Surrogate-model predictions

crystal	space group	system	functional	result
AlAs	F-43m	Ge_int in charge state +2, zinc-blende	ML-estimated r2SCAN	migration barrier 1.41 eV
monoclinic ZrO2	-	0 state of interstitially diffusing Nb	ML-predicted HSE06	energy barrier for diffusion (excluding formation) 2.55 eV